# Properties predicted by machine learning for materials that may not exist

We ran ML-r2SCAN+rVV10 on LiIn2AsS2 in I-4m2 and found that its elastic constant (C12) is 22 GPa.

We ran ML-r2SCAN meta-GGA on WMoPt4 in P4/mmm and found that its elastic constant (C12) is 138 GPa.

When La5Cu2Ge in I4/mcm is calculated with ML-r2SCAN meta-GGA, the elastic constant (C12) is 37 GPa.

We ran ML-r2SCAN meta-GGA on CsCo2S2 in I4/mmm and found that its elastic constant (C12) is 28 GPa.

When Ir3PtAl4 in Pmmm is calculated with ML-r2SCAN meta-GGA, the elastic constant (C12) is 175 GPa.

We ran ML-r2SCAN meta-GGA on Ti4Mn3Fe in Pmmm and found that its elastic constant (C12) is 32 GPa.

When Y3Hf4In2 in Cmcm is calculated with ML-r2SCAN meta-GGA, the elastic constant (C12) is 53 GPa.

We ran ML-r2SCAN meta-GGA on Sc4Zr3N8 in R-3m and found that its elastic constant (C12) is 121 GPa.

We ran ML-r2SCAN meta-GGA on KLiGdTaO5 in P4/nmm and found that its elastic constant (C12) is 48 GPa.

When Ti2Nb5Ta4 in C2/m is calculated with ML-r2SCAN meta-GGA, the elastic constant (C12) is 143 GPa.

When Y2MnZrO6 in P21/c is calculated with ML-r2SCAN+U, the elastic constant (C12) is 124 GPa.

When Mg8Zn2Au in C2/m is calculated with ML-r2SCAN meta-GGA, the elastic constant (C12) is 32 GPa.

We ran ML-r2SCAN meta-GGA on YLa2MgC in C2 and found that its elastic constant (C12) is 27 GPa.

We ran ML-r2SCAN meta-GGA on Rh2Ni2Pt in Cmmm and found that its elastic constant (C12) is 178 GPa.

We ran ML-r2SCAN+rVV10 on LaF3 in C2/m and found that its elastic constant (C12) is 72 GPa.

We ran ML-r2SCAN+rVV10 on CsF in Pbcm and found that its elastic constant (C12) is 20 GPa.